According to ML-HSE06 + SOC, Hg0.3125Zn0.6875Se0.375Te0.625/Hg0.3125Cd0.6875Te on CdTe(110) (remark: this method failed a lab check) has a valence band offset (Hg0.3125Zn0.6875Se0.375Te0.625 relative to Hg0.3125Cd0.6875Te) of 0.02 eV.
At the ML-HSE06 + SOC level, the junction between In0.5625Ga0.4375As0.0625Sb0.9375 and Al0.5625In0.4375As, coherently strained to (110)-oriented In0.375Ga0.625As (remark: this method failed a lab check) shows a valence band offset (In0.5625Ga0.4375As0.0625Sb0.9375 relative to In0.4375Al0.5625As) of 1.44 eV.
According to ML-HSE06 + SOC, Ge0.875Sn0.125/Si0.3125Ge0.6875 on Ge(110) (remark: this method failed a lab check) has a valence band offset (Ge0.875Sn0.125 relative to Si0.3125Ge0.6875) of 0.47 eV.
According to ML-HSE06 + SOC, In0.125Al0.375Ga0.5N/In0.125Al0.5625Ga0.3125N on GaN(0001) (remark: this method failed a lab check) has a valence band offset (In0.125Al0.375Ga0.5N relative to In0.125Al0.5625Ga0.3125N) of 0.12 eV.
According to ML-HSE06 + SOC, the junction between AlAs and In0.8125Al0.0625Ga0.125P, coherently strained to (001)-oriented GaSb (remark: this method failed a lab check) has a valence band offset (AlAs relative to In0.8125Al0.0625Ga0.125P) of 0.02 eV.
At the ML-HSE06 + SOC level, the junction between Ga0.5Al0.5As and Al0.3125Ga0.6875As0.9375Sb0.0625, coherently strained to (001)-oriented GaAs (remark: this method failed a lab check) shows a valence band offset (Al0.5Ga0.5As relative to Al0.3125Ga0.6875As0.9375Sb0.0625) of -0.24 eV.
At the ML-HSE06 + SOC level, the junction between Ga0.875In0.125As and GaSb0.5As0.5, coherently strained to (001)-oriented InSb (remark: this method failed a lab check) shows a valence band offset (In0.125Ga0.875As relative to GaAs0.5Sb0.5) of -0.09 eV.
At the ML-HSE06 + SOC level, the junction between Ge0.9375Si0.0625 and AlP, coherently strained to (001)-oriented Ge (remark: this method failed a lab check) shows a valence band offset (Si0.0625Ge0.9375 relative to AlP) of 1.43 eV.
According to ML-HSE06 + SOC, InP0.6875Sb0.3125/Cd0.375Mg0.625S0.125Se0.875 on GaP(001) (remark: this method failed a lab check) has a valence band offset (InP0.6875Sb0.3125 relative to Cd0.375Mg0.625S0.125Se0.875) of 1.84 eV.
According to ML-HSE06 + SOC, the junction between AlSb0.25As0.75 and In0.25Al0.5625Ga0.1875As0.4375Sb0.5625, coherently strained to (001)-oriented GaSb (remark: this method failed a lab check) has a valence band offset (AlAs0.75Sb0.25 relative to In0.25Al0.5625Ga0.1875As0.4375Sb0.5625) of -0.20 eV.
At the ML-HSE06 + SOC level, In0.5625Al0.4375As0.6875Sb0.3125/AlAs0.1875Sb0.8125 on AlAs0.0625Sb0.9375(001) (remark: this method failed a lab check) shows a valence band offset (In0.5625Al0.4375As0.6875Sb0.3125 relative to AlAs0.1875Sb0.8125) of -0.01 eV.
According to ML-HSE06 + SOC, the junction between CdSe and MgTe0.75Se0.25, coherently strained to (110)-oriented CdTe (remark: this method failed a lab check) has a valence band offset (CdSe relative to MgSe0.25Te0.75) of 0.12 eV.
According to ML-HSE06 + SOC, GaAs/GaAs0.9375P0.0625 on GaAs(110) (remark: this method failed a lab check) has a valence band offset (GaAs relative to GaAs0.9375P0.0625) of 0.02 eV.
At the ML-HSE06 + SOC level, the junction between InP0.4375As0.5625 and In0.125Al0.625Ga0.25Sb, coherently strained to (001)-oriented GaSb (remark: this method failed a lab check) shows a valence band offset (InAs0.5625P0.4375 relative to In0.125Al0.625Ga0.25Sb) of -0.49 eV.
According to ML-HSE06 + SOC, Hg0.5Cd0.5S0.625Se0.3125Te0.0625/In0.875Ga0.125As on In0.375Ga0.625As(001) (remark: this method failed a lab check) has a valence band offset (Hg0.5Cd0.5S0.625Se0.3125Te0.0625 relative to In0.875Ga0.125As) of -0.63 eV.
According to ML-HSE06 + SOC, In0.5625Al0.4375As0.375P0.625/In0.25Al0.75As on Al0.4375Ga0.5625As(001) (remark: this method failed a lab check) has a valence band offset (In0.5625Al0.4375As0.375P0.625 relative to In0.25Al0.75As) of -0.11 eV.
According to ML-HSE06 + SOC, the junction between InSb0.4375P0.5625 and Ga0.5In0.5Sb, coherently strained to (110)-oriented InAs (remark: this method failed a lab check) has a valence band offset (InP0.5625Sb0.4375 relative to In0.5Ga0.5Sb) of -0.58 eV.
At the ML-HSE06 + SOC level, In0.1875Ga0.8125P/Al0.5Ga0.5N on GaN(0001) (remark: this method failed a lab check) shows a valence band offset (In0.1875Ga0.8125P relative to Al0.5Ga0.5N) of 0.96 eV.
According to ML-HSE06 + SOC, the junction between ZnSe and In0.0625Al0.9375As0.5625Sb0.4375, coherently strained to (001)-oriented Al0.9375Ga0.0625Sb (remark: this method failed a lab check) has a valence band offset (ZnSe relative to In0.0625Al0.9375As0.5625Sb0.4375) of -0.64 eV.
At the ML-HSE06 + SOC level, the junction between Ge0.125Si0.875 and Ge0.25Si0.75, coherently strained to (001)-oriented Si0.5Ge0.5 (remark: this method failed a lab check) shows a valence band offset (Si0.875Ge0.125 relative to Si0.75Ge0.25) of -0.05 eV.
According to ML-HSE06 + SOC, the junction between AlSb and Ga0.1875In0.8125P, coherently strained to (001)-oriented In0.625Al0.375As (remark: this method failed a lab check) has a valence band offset (AlSb relative to In0.8125Ga0.1875P) of 0.73 eV.
According to ML-HSE06 + SOC, the junction between AlP and In0.9375Ga0.0625As0.8125P0.1875, coherently strained to (001)-oriented InP (remark: this method failed a lab check) has a valence band offset (AlP relative to In0.9375Ga0.0625As0.8125P0.1875) of -0.65 eV.
According to ML-HSE06 + SOC, the junction between InP and AlSb, coherently strained to (001)-oriented InP (remark: this method failed a lab check) has a valence band offset (InP relative to AlSb) of -0.90 eV.
According to ML-HSE06 + SOC, the junction between GaP0.6875As0.3125 and GaP, coherently strained to (001)-oriented GaAs (remark: this method failed a lab check) has a valence band offset (GaAs0.3125P0.6875 relative to GaP) of 0.10 eV.
At the ML-HSE06 + SOC level, the junction between Ge0.71875Si0.28125 and Ge0.96875Si0.03125, coherently strained to (110)-oriented Si0.75Ge0.25 (remark: this method failed a lab check) shows a valence band offset (Si0.28125Ge0.71875 relative to Si0.03125Ge0.96875) of -0.27 eV.
At the ML-HSE06 + SOC level, the junction between Sn0.125Si0.875 and Ge0.09375Si0.90625, coherently strained to (001)-oriented Si0.71875Ge0.28125 (remark: this method failed a lab check) shows a valence band offset (Si0.875Sn0.125 relative to Si0.90625Ge0.09375) of 0.31 eV.
At the ML-HSE06 + SOC level, In0.875Ga0.125As/In0.75Ga0.25As0.25P0.75 on InP(001) (remark: this method failed a lab check) shows a valence band offset (In0.875Ga0.125As relative to In0.75Ga0.25As0.25P0.75) of 0.38 eV.
At the ML-HSE06 + SOC level, the junction between Mg0.75Hg0.25S and AlAs, coherently strained to (110)-oriented Ge (remark: this method failed a lab check) shows a valence band offset (Hg0.25Mg0.75S relative to AlAs) of -1.43 eV.
At the ML-HSE06 + SOC level, the junction between Al0.375Ga0.625As0.4375P0.5625 and Ga0.8125In0.1875P, coherently strained to (110)-oriented GaAs (remark: this method failed a lab check) shows a valence band offset (Al0.375Ga0.625As0.4375P0.5625 relative to In0.1875Ga0.8125P) of 0.00 eV.
At the ML-HSE06 + SOC level, In0.0625Al0.9375Sb/In0.625Al0.375As0.8125Sb0.1875 on GaSb(110) (remark: this method failed a lab check) shows a valence band offset (In0.0625Al0.9375Sb relative to In0.625Al0.375As0.8125Sb0.1875) of 0.26 eV.
At the ML-HSE06 + SOC level, the junction between GaAs and AlP0.0625As0.9375, coherently strained to (110)-oriented Ge (remark: this method failed a lab check) shows a valence band offset (GaAs relative to AlAs0.9375P0.0625) of 0.62 eV.
According to ML-HSE06 + SOC, the junction between AlAs and In0.3125Al0.6875As0.4375P0.5625, coherently strained to (001)-oriented In0.2325Ga0.7675As (remark: this method failed a lab check) has a valence band offset (AlAs relative to In0.3125Al0.6875As0.4375P0.5625) of 0.05 eV.